Predictions of a model fitted to DFT for possibly hypothetical materials (not simulated directly):

| crystal | method | remark | work per unit area to separate the interface into two free surfaces [J m-2] |
|---|---|---|---|
| hexagonal Tc(0001)/3C-Ag(111) interface | ML-r²SCAN+rVV10 | this method failed a lab check | 2.97 |
| hexagonal TaSi₂(101̄1)/tetragonal KAgO(110) interface, fit 2 | ML-r²SCAN+rVV10 | this method failed a lab check | 1.57 |
| 4H-CdBr₂(0001) [4H polytype]/tetragonal K₂PdCl₄(001) interface | ML-r²SCAN+rVV10 | this method failed a lab check | 0.15 |
| Fm-3m K2Te(111) on P41212 TeO2(110) | ML-r²SCAN+rVV10 | this method failed a lab check | 0.69 |
| cubic MgAu(111)/bixbyite Ho₂O₃(110) interface | ML-r²SCAN+rVV10 | this method failed a lab check | 1.41 |
| orthorhombic PtGe₂(010)/hexagonal Tb(0001) interface | ML-r²SCAN+rVV10 | this method failed a lab check | 3.37 |
| Fm-3m RbBr(110) on P63/mmc WSe2(0001) | ML-r²SCAN+rVV10 | this method failed a lab check | 0.20 |
| cubic NaCl(100)/cubic Fe₃O₄(100) interface | ML-r²SCAN+rVV10 | this method failed a lab check | 0.58 |
| P3121 Te(10-10) on Pnma MgB4(101) | ML-r²SCAN+rVV10 | this method failed a lab check | 1.56 |
| orthorhombic LaRh(010)/cubic TaC(100) interface | ML-r²SCAN+rVV10 | this method failed a lab check | 1.81 |
| cubic BaO(100)/rhombohedral LaAlO₃(0001) interface, fit 3 | ML-r²SCAN+rVV10 | this method failed a lab check | 0.78 |
| Pmc21 ScAlN2(010) [wurtzite (10-10)] on R-3m LiRhO2(10-14) | ML-r²SCAN+rVV10 | this method failed a lab check | 2.32 |